Machine-learning estimates, not calculations

* α-quartz SiO2, C on Si's site next to Ga on O's site: ML-HSE06 reaction energy gain for C_Si(0) + Ga_O(+2) → C_Si–Ga_O(+2) 3.36 eV
* monoclinic HfO2, interstitial Fe beside substitutional Al on the Hf sublattice: ML-predicted HSE06 charge-conserving binding energy for Al_Hf(-1) + Fe_i(+2) → Al_Hf–Fe_i(+1) 1.57 eV
* ZnS, Mo_i with charge 0, zinc-blende: surrogate HSE06 long-range migration barrier 1.06 eV
* 4H-SiC, F_C-Sc_C complex: ML-predicted HSE06 binding energy (positive if they attract) (Fermi level at mid-gap) 2.02 eV
* zinc-blende InP (F-43m), one As atom in place of a host In atom adjacent to one Sn atom in place of a host In atom: ML-predicted HSE06 (remark: shallow levels aren't counted) E_C − ε(+2/+1) 0.81 eV
* zinc-blende GaAs, Fe on Ga's site next to Fe on Ga's site: surrogate HSE06 (remark: shallow levels aren't counted) thermodynamic 0/-1 level above the valence band 0.6 eV
* Hf0.5Zr0.5O2 in hafnia's polar orthorhombic form, with Hf and Zr in alternate (001) planes, Cu_Zr-Sc_Hf pair: ML-estimated HSE06 (remark: shallow levels aren't counted) -3/-4 thermodynamic level (from VBM) 3.26 eV
* rhombohedral LiTaO3, N_O–V_O pair, q = +3: ML-r2SCAN migration energy 1.66 eV
* bulk 2H-WSe2, Fe on W's site next to interstitial O: ML-predicted HSE06 reaction energy gain for Fe_W(-2) + O_i(0) → Fe_W–O_i(-2) 0.08 eV
* In2O3, 0 state of Ru(i), bixbyite: estimated r2SCAN migration barrier 1.52 eV
* rock-salt MgO, Cu interstitial in the -1 charge state: surrogate r2SCAN long-range migration barrier 0.7 eV
* bulk hexagonal BN, Mg atom occupying a B site next to a W_B substitution: ML-estimated HSE06 (remark: shallow levels aren't counted) transition level above valence band (+1/0) 2.47 eV
* wurtzite GaN, H_i-Na_i pair: surrogate HSE06 (remark: shallow levels aren't counted) transition level above valence band (+2/0) 2.26 eV
* hexagonal La2O3 (P-3m1), Mn occupying one La site adjacent to a vacancy left by a missing O atom: surrogate HSE06 energy gain upon Mn_La(-3) + v_O(-1) → Mn_La–v_O(-4) 0.52 eV
* zinc-blende Si0.5Ge0.5, oxygen atom occupying a silicon lattice site neighboring vanadium in an interstitial position, alloy in an ordered configuration: ML-HSE06 (remark: shallow levels aren't counted) trap depth Ec − Et (+/0) 0.66 eV
* α-Al2O3, interstitial Cu adjacent to the F_i defect: ML-estimated HSE06 (remark: shallow levels aren't counted) thermodynamic +3/+2 level above the valence band 0.31 eV
* bulk 2H-WS2, nearest-neighbour pair of C at a site normally held by S and the La_W substitutional defect: surrogate HSE06 stabilization energy of the pair in C_S(-1) + La_W(-1) → C_S–La_W(-2) 0.19 eV
* diamond, Y on the C site paired with a C vacancy in the +3 charge state: ML-HSE06 migration enthalpy 8.8 eV
* diamond-cubic Ge (Fd-3m), B on the Ge site next to interstitial C: surrogate HSE06 Fermi-level-dependent binding energy at the valence band's top 1.3 eV
* ZnSe, -1 state of Zn-site Mo with an adjacent Zn vacancy, zinc-blende: estimated HSE06 activation energy for migration 1.8 eV
* CuAu-I ordered InGaAs2, single Mg atom replacing In with P substituting for In as its nearest neighbour, an ordered alloy: estimated HSE06 binding energy of the +1 complex 0.55 eV
* quartz-type GeO2, Cr_i-F_i pair: ML-estimated HSE06 complex binding energy for total charge -1 0.58 eV
* LaAlO3 (R-3c), indium migration by the interstitial mechanism, rhombohedral, charge +3: ML-r2SCAN migration barrier 1.29 eV
* baddeleyite (ZrO2), Be interstitial and substitutional Ta on the Zr site on neighbouring sites: ML-HSE06 binding energy (positive if they attract) (Ta_Zr(0) + Be_i(-2) → Ta_Zr–Be_i(-2)) 0.48 eV
* yttria (Ia-3, no. 206), interstitial vanadium diffusion, bixbyite, 3+ charge state: ML-predicted r2SCAN meta-GGA migration barrier 1.87 eV
* BAs, Ca on the B site paired with a B vacancy with charge -2, zinc-blende: surrogate r2SCAN migration enthalpy 3.64 eV
* diamond cubic Si (Fd-3m), single Na interstitial in the first coordination shell of the Ag_Si substitutional defect: ML-HSE06 binding energy (positive if they attract) (Ag_Si(-1) + Na_i(+1) → Ag_Si–Na_i(0)) 0.79 eV
* SrTiO3 (I4/mcm), interstitial Re diffusion, tetragonal, charge +2: estimated HSE06 hopping barrier for long-range diffusion 2.25 eV
* wurtzite ZnO, -2 state of Ba_Zn bound to a nearest-neighbour Zn vacancy: ML-estimated r2SCAN kinetic barrier to long-range diffusion 1.65 eV
* alpha-SnO (P4/nmm), 1NN complex of one Be atom in place of a host Sn atom with Hf at a site normally held by Sn: surrogate HSE06 binding energy (positive if they attract) (Fermi level at mid-gap) 0.15 eV
* Y3Al5O12 (Ia-3d), interstitial tungsten diffusion, garnet, charge +2: estimated HSE06 hopping barrier for long-range diffusion 1.46 eV
* β-Ga2O3, nearest-neighbour pair of the C interstitial and Na on the Ga sublattice: surrogate HSE06 binding energy (positive if they attract) (between neutral defects) 5.57 eV